At the ML-r²SCAN+rVV10 level, Sb(0001) on a B-terminated aluminium diboride-structured ZrB₂(0001) substrate (remark: this method failed a lab check) shows an effective work of adhesion min(W_sep, 2γ_metal) of 0.58 J/m².